Surrogate-model predictions

With ML-predicted r2SCAN+rVV10, we obtain for a rhombohedral Ti$_5$Al$_2$C$_3$(0001)/orthorhombic KO(111) stack (remark: this method failed a lab check: work of separation) an interface separation energy of 0.4 J/m2.

With ML-predicted r2SCAN+rVV10, we obtain for the Si$_3$N$_4$(0001) (β-silicon nitride type)–Cu(001) interface (remark: this method failed its lab check) a work of interfacial separation per unit area of 1.7 J/m2.

With ML-predicted r2SCAN+rVV10, we obtain for a C49 ZrSi$_2$(001)/trigonal Hf$_2$N$_2$S(01$\bar{1}$1) stack (remark: this method failed a lab check: work of separation) an interface separation energy of 2 J/m2.

Calculations on a cubic LaNi$_2$(100)/cubic ScAl$_3$(100) stack with ML-predicted r2SCAN+rVV10 yield an interface separation energy of 3 J/m2.

Calculations on the FeB-structured TiB(101)–Pt(001) interface with ML-predicted r2SCAN+rVV10 (remark: this method has passed no lab check, and failed one on pairs that react) yield a work of interfacial separation per unit area of 5.1 J/m2.

Calculations on R-3m NaLuS2(10-14) on P4mm PbTiO3(100) with ML-predicted r2SCAN+rVV10 yield an interface separation energy of 1.6 J/m2.

Calculations on a rhombohedral RbTmS$_2$(10$\bar{1}$1)/hexagonal MnTe(10$\bar{1}$2) stack with ML-predicted r2SCAN+rVV10 yield an interface separation energy of 0.5 J/m2.

Calculations on Fm-3m K2Te(110) on Pnma SrHfO3(001) with ML-predicted r2SCAN+rVV10 yield an interface separation energy of 0.8 J/m2.

With ML-predicted r2SCAN+rVV10, we obtain for P63/mmc AuSn(10-11) on P42/nmc HfO2(101) (remark: this method failed a lab check: work of separation) an interface separation energy of 0.7 J/m2.

Calculations on P213 RuGe(110) on P3221 SiO2(01-11) with ML-predicted r2SCAN+rVV10 yield an interface separation energy of 1.2 J/m2.

Calculations on an orthorhombic Ni$_3$B(010)/fcc Rh(100) stack with ML-predicted r2SCAN+rVV10 yield an interface separation energy of 5 J/m2.

With ML-predicted r2SCAN+rVV10, we obtain for a cubic Ge(110)/hexagonal TlInS$_2$(0001) stack an interface separation energy of 0.7 J/m2.

With ML-predicted r2SCAN+rVV10, we obtain for a rhombohedral NaHF$_2$(11$\bar{2}$0)/cubic Dy$_2$O$_3$(110) stack an interface separation energy of 1.5 J/m2.

With ML-predicted r2SCAN+rVV10, we obtain for a cubic Cu$_3$VS$_4$(110)/cubic CdF$_2$(110) stack an interface separation energy of 0.8 J/m2.

With ML-predicted r2SCAN+rVV10, we obtain for Fd-3m Ca2Nb2O7(110) on Pnma Sr3GeO(100) an interface separation energy of 1.3 J/m2.

With ML-predicted r2SCAN+rVV10, we obtain for a rhombohedral Bi(01$\bar{1}$2)/tetragonal NbAs(103) stack an interface separation energy of 1 J/m2.

Calculations on a fcc Pd(111)/tetragonal ZnF$_2$(100) stack with ML-predicted r2SCAN+rVV10 (remark: this method failed a lab check: work of separation) yield an interface separation energy of 0.6 J/m2.

With ML-predicted r2SCAN+rVV10, we obtain for a cubic FeRh(100)/η′-Cu$_6$Sn$_5$(100) stack an interface separation energy of 3 J/m2.

Calculations on a rhombohedral HgIn(10$\bar{1}$4)/orthorhombic PdGe(011) stack with ML-predicted r2SCAN+rVV10 yield an interface separation energy of 1.6 J/m2.

With ML-predicted r2SCAN+rVV10, we obtain for P42/mnm IrO2(100) on Immm Na2PtO2(010) (remark: this method failed a lab check: work of separation) an interface separation energy of 1.8 J/m2.

With ML-predicted r2SCAN+rVV10, we obtain for Fm-3m Cu(100) on Fd-3m LuIr2(100) an interface separation energy of 3.6 J/m2.

With ML-predicted r2SCAN+rVV10, we obtain for a hexagonal TaS$_2$(0001)/orthorhombic ThSe$_2$(001) stack (remark: this method failed a lab check: work of separation) an interface separation energy of 0.7 J/m2.

Calculations on a rhombohedral PdCoO$_2$(0001)/cubic SrMg(100) stack with ML-predicted r2SCAN+rVV10 yield an interface separation energy of 4.4 J/m2.

With ML-predicted r2SCAN+rVV10, we obtain for I4/mmm NbPd3(112) on I4/m Ti5Te4(100) an interface separation energy of 1.5 J/m2.